formula & space group & case & functional & remark & result \\
\hline
a-HfO$_2$ with a crystalline VN overlayer & - & - & ML-DFT (r2SCAN) & a learned potential made the glass & work of separation with slabs frozen at the interface geometry 1.8 J/m^2 \\
ZnAlMo & C2 & (20-1)-oriented surface & an ML model of the study of adsorption in HSE06+D4 (starting from r2SCAN's structures) & - & energy change on nitrogen adsorption using the HSE06 hybrid functional with Grimme's D4 dispersion -1.3 eV \\
ScAsSe3 & R3m & - & ML-DFT (r2SCAN) & - & high-frequency dielectric constant ε$_∞$ 14 \\
VZnO$_3$ & Pnma & - & ML-DFT (r2SCAN) & - & α$_V$/3 at 300 K 9 ppm/°C \\